Estimated by a model fitted to DFT

Q: What does ML-predicted hybrid DFT (HSE06) give for Ba on Al's site next to Zr on Al's site in alpha-Al2O3 in R-3c (remark: shallow levels aren't counted)?
A: The (2+/+) thermodynamic transition level above the valence band edge is 0.85 eV.